Machine-learning estimates, not calculations

3C-carborundum, pair made of a substitutional Zn impurity at the Si site and a C interstitial by ML-predicted HSE06 (remark: shallow levels aren't counted) → (+2/+1) defect level above the top of the valence band 0.34 eV